Estimated by a model fitted to DFT

compound; symmetry; case; method; remark; result
monoclinic HfO2; P21/c; complex of substitutional Na on the Hf site and N on the O sublattice at nearest-neighbour separation; ML-estimated HSE06; shallow levels aren't counted; (0/-1) level measured from the valence band maximum 2.28 eV
rock-salt MgO; -; Ca on Mg's site next to Zn on Mg's site; ML-estimated HSE06; shallow levels aren't counted; 0/-1 charge-state transition energy above the VBM 6.32 eV
4H-SiC; -; Al on Si's site next to Mg on C's site; ML-predicted HSE06; shallow levels aren't counted; ε(0/-1) above the valence band maximum 1.57 eV
quartz (SiO2); P3221; interstitial Cu next to interstitial F; ML-predicted HSE06; shallow levels aren't counted; ε(+1/0) − E_V 2.53 eV
wurtzite AlN; -; Lu at an Al site next to a V_N vacancy; ML-predicted HSE06; shallow levels aren't counted; ε(+3/+2) above the valence band maximum 0.71 eV
wurtzite GaN; P63mc; Sr-on-Ga substitution with interstitial H as its nearest neighbour; surrogate HSE06; shallow levels aren't counted; transition level above valence band (+1/0) 0.21 eV
2H-MoS2; -; Nb_Mo-Ti_Mo complex; ML-predicted HSE06; shallow levels aren't counted; -1/-2 charge-state transition energy above the VBM 0.61 eV
BN; F-43m; nearest-neighbor pair of a nitrogen vacancy and a Na_B substitution; ML-HSE06; shallow levels aren't counted; thermodynamic -1/-2 level above the valence band 5.68 eV
β-Ga2O3; -; Mo_Ga-Zr_Ga complex; surrogate HSE06; shallow levels aren't counted; ε(+3/+2) above the valence band maximum 1.7 eV
corundum (Al2O3); -; S at a site normally held by O adjacent to As occupying one Al site; ML-predicted HSE06; shallow levels aren't counted; 0/-2 thermodynamic level (from VBM) 5.99 eV
HfSiO4; I41/amd; Sr occupying one Hf site with C on the O sublattice as its nearest neighbour; ML-estimated HSE06; shallow levels aren't counted; E(+2/+1) − E_VBM 3.07 eV
diamond cubic Si; -; O at an interstitial site adjacent to one Ag atom in place of a host Si atom; ML-HSE06; shallow levels aren't counted; transition level above valence band (0/-1) 0.79 eV
3C-GaP; -; S in place of one P atom next to Ti substituting for Ga; surrogate HSE06; shallow levels aren't counted; ε(+1/0) above the valence band maximum 1.3 eV
cubic Y2O3; Ia-3; Fe on Y's site next to a vacancy of Y; surrogate HSE06; shallow levels aren't counted; location of ε(-2/-3) above the valence band edge 2.07 eV
monoclinic ZrO2; P21/c; single Cl interstitial and In occupying one Zr site side by side; ML-predicted HSE06; shallow levels aren't counted; ε(+1/0) above the valence band maximum 0.94 eV
InGaZnO4; P2/m; Hf on Ga's site next to S on O's site, an ordered alloy; estimated HSE06; shallow levels aren't counted; +3/+1 level, VBM-referenced 0.83 eV
diamond; -; La on the C sublattice and an interstitial C atom side by side; ML-HSE06; shallow levels aren't counted; ε(+3/+2) − E_V 0.5 eV
HfZrO4; Pc; single B atom replacing Zr paired with P on the Hf sublattice at nearest-neighbour distance, an ordered alloy; estimated HSE06; shallow levels aren't counted; thermodynamic charge transition level (+1/0) from the valence band 1 eV
sinoite (Si2N2O); -; Ba at a Si site next to In in place of one Si atom; estimated HSE06; shallow levels aren't counted; transition level above valence band (0/-1) 1.33 eV
cuprite (Cu2O); -; nearest-neighbour pair of Zn occupying one Cu site and the Lu-on-Cu substitution; ML-predicted HSE06; shallow levels aren't counted; transition level above valence band (+3/+2) 0.59 eV
α-quartz GeO2; P3121; interstitial Be atom and substitutional Y on the Ge site on neighbouring sites; estimated HSE06; shallow levels aren't counted; thermodynamic +1/-1 level above the valence band 5.22 eV